Th4AgHg (I422), (101) surface
functional: ML-GGA-PBEsol
surface energy σ: 1.2 J m-2

In₂Ni₂Ge₄IrRh₇ (P2, no. 3)
functional: ML-r²SCAN
rigidity modulus: 69 GPa